compound  space group  system  functional  remark  result
Ge–In–Al–O glass (27 at.% Ge, 5.2 at.% In, 2.4 at.% Al and 65.4 at.% O)  -  -  ML-r2SCAN+rVV10  a learned potential made the glass  Young's modulus 59 GPa
CsVCu2HgO7  I41/a  -  ML-r2SCANh  -  clamped-ion dielectric permittivity ε(∞) 4.90
IrO<sub>2</sub>(110)/1L-PdS<sub>2</sub> contact  -  -  ML-r2SCAN+rVV10  -  unrelaxed interfacial cleavage energy 0.80 J m-2
R-3m Sb(0001) on I41/amd HfSiO4(100)  -  -  ML-r2SCAN+rVV10 with HSE06 band edges  this method failed a lab check  φ<sub>Bn</sub> 2.63 eV
orthorhombic PrYO<sub>3</sub> (praseodymium yttrium oxide)  Pnma  yttrium self-interstitial (Y<sub>i</sub>)  ML-r2SCAN with HSE06 band edges  further charges may be stable; 4f levels left out  (+/0) CTL above the VBM 5.06 eV
bilayer of CoPtSe<sub>4</sub>  -  -  ML-r2SCAN+rVV10  this method failed a lab check  energy per unit area required to separate the layers 0.615 J m-2
trigonal Ba-Cu-Zn compound Ba<sub>3</sub>CuZn<sub>3</sub>  P-3m1  -  ML-r2SCAN meta-GGA  -  formation energy from the elements -0.13 eV/atom
amorphous Ti52Fe48 oxide  -  -  ML-r2SCAN+rVV10  a learned potential made the glass  formation energy -2.79 eV/atom
(010)-oriented monoclinic Hf-Zr-Ti-Pt compound HfZr<sub>2</sub>TiPt<sub>4</sub> surface  Cm  -  ML-r2SCAN meta-GGA  -  surface energy 1.92 J m-2
tetragonal Ba<sub>4</sub>CaO<sub>5</sub> (barium calcium oxide)  I4/m  lithium at the calcium position (Li<sub>Ca</sub>)  ML-DD-RSH-CAM  further charges may be stable  (+/0) CTL above the VBM 1.18 eV
LaRh3 on Ga2AsSb(001)  -  -  ML-r2SCAN with HSE06 band edges  this method failed a lab check  φ<sub>Bn</sub> 0.00 eV
Na(110)/delafossite-type PdCoO<sub>2</sub>(01−12)  -  -  ML-r2SCAN+rVV10  this method failed a lab check  reversible work per unit area to separate the interface into two free surfaces 1.77 J m-2
ZrBTeS glass (atomic ratio Zr:B:Te:S = 24:17:39:20)  -  -  ML-r2SCAN with HSE06's shift  a learned potential made the glass; this method failed a lab check  predicted Tauc gap 1.31 eV
Sc3In2NiSn3  C2/c  -  ML-r2SCAN meta-GGA  -  shear modulus of elasticity 38.9 GPa
(0001)-oriented hexagonal PbTa<sub>2</sub>PS<sub>2</sub> surface  P-6m2  -  ML-r2SCAN meta-GGA  -  surface energy 0.29 J m-2
(001)-oriented tetragonal Ta-Pd-Ag compound TaPd<sub>6</sub>Ag surface  P4/mmm  -  ML-r2SCAN meta-GGA  -  energy of chlorine adsorption with the regularized-restored SCAN (r²SCAN) functional -1.18 eV